Output of a DFT surrogate for real and hypothetical materials (not simulated directly):

* Cu6 Ga1 Mn1 S8 Tl1 (R3m, no. 160): ML-r2SCAN meta-GGA E_form -0.5 eV atom⁻¹
* Li8CAs7 (Fm-3m): ML-GGA-PBEsol E_form -0.4 eV atom⁻¹